ML-r2SCAN meta-GGA gives Li2ScF5 in Cmcm a mean electron mass of 9 electron masses.
ML-DD-RSH-CAM gives Sc incorporated on the Y sublattice in YAgTe2 in P-421m (remark: further charges may be stable) a transition level above valence band (+1/0) of 0.0 eV.
ML-HSE06 with spin–orbit coupling gives Si0.625Ge0.375/P0.875Sn0.125 on Si(110) (remark: this method failed a lab check) an electron barrier from the first layer into the second of -0.2 eV.
ML-r2SCAN meta-GGA gives Al as a dilute alloying solute in chromium metal in P63/mmc a heat of solution from its element of -0.5 eV.